ML-r²SCAN gives Y3AuNi3 [C2/m] a plasma frequency of 2.87 eV.
ML-r²SCAN+rVV10 gives the TaSb2O3I2 bilayer (remark: this method failed a lab check) a work of separation of 0.269 J/m².